Predictions of a model fitted to DFT for possibly hypothetical materials (not calculations)

Al (001) bonded to LiNbO3 (11−20) (lithium niobate structure) by ML-r2SCAN+rVV10 with HSE06 band edges -> electron injection barrier 0.53 eV
Pb (111) bonded to Sr-terminated SrZrO3 (010) (orthorhombic perovskite structure) by ML-r2SCAN+rVV10 with HSE06 band edges -> electron injection barrier 2.18 eV
CuAu (101) bonded to SiO2 (0001) (quartz structure) by ML-r2SCAN+rVV10 with HSE06 band edges -> electron injection barrier 2.75 eV
Co(0001) on NaCl(001) (rock salt structure) by ML-r2SCAN+rVV10 with HSE06 band edges -> electron injection barrier 2.87 eV
Al (111) bonded to Sr-terminated SrHfO3 (010) (orthorhombic perovskite structure) by ML-r2SCAN+rVV10 with HSE06 band edges -> electron injection barrier 1.41 eV
Pd(111) on WO3(−101) (monoclinic tungsten trioxide structure) by ML-r2SCAN+rVV10 with HSE06 band edges -> electron injection barrier 0.11 eV
CoAl (110) bonded to Sr-terminated SrHfO3 (101) (orthorhombic perovskite structure) by ML-r2SCAN+rVV10 with HSE06 band edges -> electron injection barrier 2.28 eV
V (110) bonded to LaInO3 (010) (orthorhombic perovskite structure) by ML-r2SCAN+rVV10 with HSE06 band edges -> electron injection barrier 0.85 eV
Au(001) on SnO(001) (litharge structure) by ML-r2SCAN+rVV10 with HSE06 band edges -> electron injection barrier -0.26 eV
Pt(001) on Sc2O3(110) (bixbyite structure) by ML-r2SCAN+rVV10 with HSE06 band edges -> electron injection barrier 3.01 eV
Fe (110) bonded to LiF (110) (rock salt structure) by ML-r2SCAN+rVV10 with HSE06 band edges -> electron injection barrier 5.52 eV
Pt (001) bonded to ScN (001) (rock salt structure) by ML-r2SCAN+rVV10 with HSE06 band edges -> electron injection barrier 0.14 eV
Rh (111) bonded to ZrSiO4 (101) (zircon structure) by ML-r2SCAN+rVV10 with HSE06 band edges -> electron injection barrier 3.47 eV
RuAl (110) bonded to LiYF4 (112) (scheelite structure) by ML-r2SCAN+rVV10 with HSE06 band edges -> electron injection barrier 4.00 eV
Tl (0001) bonded to Sr2TiO4 (001) (K2NiF4 structure) by ML-r2SCAN+rVV10 with HSE06 band edges -> electron injection barrier 0.93 eV
TiN (001) bonded to K-terminated KMgF3 (001) (cubic perovskite structure) by ML-r2SCAN+rVV10 with HSE06 band edges -> electron injection barrier 3.04 eV